Formula & Functional & Minimum distance across the interface d$_{min}$ [angstrom] \\
\hline
hexagonal NbSe$_2$(0001)/Cu$_3$C(110) (Pnma) interface & ML-r2SCAN+rVV10 & 2.31 \\
double perovskite Ca$_3$WO$_6$(10$\bar{1}$)/cubic AlAs(110) interface & ML-r2SCAN+rVV10 & 1.77 \\
Fm-3m CaSe(100) on Fm-3m LiF(100) & ML-r2SCAN+rVV10 & 2.52 \\
cubic V$_3$Sb(100)/orthorhombic FeP$_2$(101) interface & ML-r2SCAN+rVV10 & 2.25 \\
P-1 In4Sn3O12(001) on I4mm Pb2ZrTiO6(110) [perovskite (100)] & ML-r2SCAN+rVV10 & 1.96 \\
tetragonal VNi$_3$(001)/cubic GaAs(110) interface & ML-r2SCAN+rVV10 & 2.29 \\
L10 MnPt(110)/tetragonal BaTiO$_3$(110) interface, coincidence cell 2 & ML-r2SCAN+rVV10 & 1.92 \\
fcc Al(100)/palmierite-type Ba$_3$P$_2$O$_8$(0001) interface & ML-r2SCAN+rVV10 & 3.38 \\
cubic GeTe(110)/orthorhombic LaInO$_3$(100) interface & ML-r2SCAN+rVV10 & 1.87 \\
hexagonal V$_2$AlC(0001)/tetragonal BaCu$_2$O$_2$(100) interface & ML-r2SCAN+rVV10 & 1.92 \\
Pm-3m MgPd(110) on P6/mmm LaCu2(0001) & ML-r2SCAN+rVV10 & 2.52 \\
hexagonal BaAgP(10$\bar{1}$0)/rhombohedral GaF$_3$(0001) interface & ML-r2SCAN+rVV10 & 2.24 \\
rhombohedral LaAlO$_3$(0001)/hexagonal MoTe$_2$(0001) interface & ML-r2SCAN+rVV10 & 3.24 \\
hexagonal Cd(0001)/tetragonal CuAlS$_2$(110) interface, coincidence cell 2 & ML-r2SCAN+rVV10 & 2.66 \\
R-3m Ca2PI(0001) on Pnma PbCl2(001) & ML-r2SCAN+rVV10 & 3.25 \\
tetragonal TiGa$_3$(112)/cubic La$_2$Hf$_2$O$_7$(110) interface & ML-r2SCAN+rVV10 & 1.91 \\
Im-3m Na(100) on P63/mmc Tl(10-10) & ML-r2SCAN+rVV10 & 3.16 \\
zinc-blende ZnTe(100)/orthorhombic antiperovskite Ba$_3$GeO(010) interface & ML-r2SCAN+rVV10 & 1.88 \\
cubic MgSe(100)/orthorhombic LaInO$_3$(100) interface & ML-r2SCAN+rVV10 & 1.96 \\
cubic NaF(100)/tetragonal SmSF(001) interface & ML-r2SCAN+rVV10 & 2.64 \\
A15 Nb$_3$Au(111)/rhombohedral MgB$_9$N(10$\bar{1}$1) interface & ML-r2SCAN+rVV10 & 2.15 \\
F-43m ZnTe(110) on C2/c Y2GeO5(20-1) & ML-r2SCAN+rVV10 & 1.95 \\
tetragonal CaO$_2$(001)/orthorhombic Ta$_3$N$_5$(110) interface & ML-r2SCAN+rVV10 & 2.03 \\
Immm Li2PdO2(011) on Pmc21 ScAlN2(100) [wurtzite (11-20)] & ML-r2SCAN+rVV10 & 1.84 \\
Fm-3m HoS(100) on Fm-3m NdS(100) & ML-r2SCAN+rVV10 & 2.85 \\
cubic CdS(110)/post-perovskite CaPtO$_3$(110) interface & ML-r2SCAN+rVV10 & 2.14 \\
cubic NaCl(110)/orthorhombic Sr$_2$Ta$_2$O$_7$(010) interface & ML-r2SCAN+rVV10 & 2.33 \\
hexagonal AlB$_2$(10$\bar{1}$1)/trigonal HfS$_2$(0001) interface & ML-r2SCAN+rVV10 & 2.34 \\
hexagonal NdGa$_2$(0001)/rhombohedral Y$_6$WO$_{12}$(10$\bar{1}$1) interface, coincidence cell 3 & ML-r2SCAN+rVV10 & 2.25 \\
cubic SrS(100)/tetragonal Bi$_2$O$_2$Se(103) interface, coincidence cell 2 & ML-r2SCAN+rVV10 & 2.50 \\
TiSi$_2$(111) (Fddd)/hexagonal MnSb(10$\bar{1}$0) interface & ML-r2SCAN+rVV10 & 2.46 \\
rock-salt KF(100)/fcc Au(111) interface & ML-r2SCAN+rVV10 & 2.95 \\